Formula	Symmetry	Theory	TD derived from the average phonon frequency [K]
Br1 H1 O5 Sr1 Tm2	P1	ML-DFT (r2SCAN)	828
FrGaH4	Pnma	ML-DFT (r2SCAN)	1297
Ac2 F2 O1 Se1	P6_3/m	ML-DFT (r2SCAN)	380
F24 Hf1 Rb8 Zr3	Cmmm	ML-r²SCAN+rVV10	441
Ba1 S3 Ti1	Pnma	ML-DFT (r2SCAN)	350
Li2 Mg2 O3	R-3m	ML-DFT (r2SCAN)	788
Cl9 Rb3 Ru2	P6_3/mmc	ML-r²SCAN+rVV10	311
Ca1 F8 Ra3	I4/mmm	ML-DFT (r2SCAN)	350